Machine-learning estimates, not calculations

{"formula": "Pm-3m FeNi3(100) on I41/amd YSi2(001)", "xc": "ML-predicted r2SCAN+rVV10", "work of separation [J/m²]": 4.14}
{"formula": "rhombohedral InSe(0001) on top of trigonal CaZn₂P₂(0001)", "xc": "ML-predicted r2SCAN+rVV10", "work of separation [J/m²]": 0.45}